# A fitted model's guesses (not simulated directly)

[ML-r2SCAN+rVV10 with HSE06 band edges] SiTe2(01-11) (P-3m1)/MgH2(110) (P4_2/mnm) interface, coincidence cell 3 (remark: this method failed a lab check): n-type barrier height = 2.13 eV